Ge$_3$N$_{11}$Si$_3$Tb$_3$ (P4bm, tetragonal); ML-HSE; electronic permittivity: 4.91
HgNa$_7$O$_{24}$Ta$_7$Zr (R3, rhombohedral); ML-r2SCANh; electronic permittivity: 4.40
Sc3LiO6 (P-1); ML-PBEsol+U; electronic permittivity: 4.41
RbSnF6 (R-3m); ML-HSE; electronic permittivity: 2.00
AlBO$_4$Sn (Pnma, orthorhombic); ML-r²SCAN; electronic permittivity: 3.97
C$_3$H$_4$O$_2$N$_2$ (C2/c, monoclinic); ML-HSE; electronic permittivity: 2.66
CaO$_6$SiTe (P$\bar{6}$c2, hexagonal); ML-r²SCAN; electronic permittivity: 3.19
CaF$_6$V (C2/m, monoclinic); ML-HSE; electronic permittivity: 2.10